Surrogate-model predictions

With estimated r²SCAN+rVV10, we obtain for InGaP2(100) [zincblende (110)] with an Y2Ti2O7(110) overlayer a work of separation of 0.63 J/m². With estimated r²SCAN+rVV10, we obtain for Ho(10-10) with a TaN(10-10) [P-6m2] overlayer a work of separation of 3.27 J/m². With estimated r²SCAN+rVV10, we obtain for Mo3Te4(01-12) with a LaRh(010) overlayer a work of separation of 1.17 J/m². With estimated r²SCAN+rVV10, we obtain for BiSe2(10-1) with a LaSe(100) overlayer (remark: this method failed a lab check: work of separation) a work of separation of 1.75 J/m². Calculations on Fe(110) with a CoB(110) overlayer with estimated r²SCAN+rVV10 yield a work of separation of 4.62 J/m². Calculations on an Ag(001) coating on WSi-ended W5Si3(110) with estimated r²SCAN+rVV10 (remark: this method has passed no lab check, and failed one on pairs that react) yield a work of separation of 2.77 J/m². With estimated r²SCAN+rVV10, we obtain for SrAgP(10-12) with a cubic GeTe(111) overlayer a work of separation of 0.94 J/m². With estimated r²SCAN+rVV10, we obtain for YMg(110) with a Ba3SnO(100) overlayer a work of separation of 1.41 J/m². Calculations on Fd-3m ScNi2(100) on P42/mnm IrO2(110) with estimated r²SCAN+rVV10 yield a work of separation of 4.52 J/m². Calculations on Pm-3m ScRh3(100) on Fm-3m SrSe(100) with estimated r²SCAN+rVV10 (remark: this method failed a lab check: work of separation) yield a work of separation of 1.51 J/m². With estimated r²SCAN+rVV10, we obtain for Sr2NI(10-14) with a Sc5Ge3(10-11) overlayer (remark: this method failed a lab check: work of separation) a work of separation of 1.28 J/m². Calculations on P6422 TaSi2(10-10) on P63/mmc TiSe(10-10) with estimated r²SCAN+rVV10 yield a work of separation of 1.77 J/m².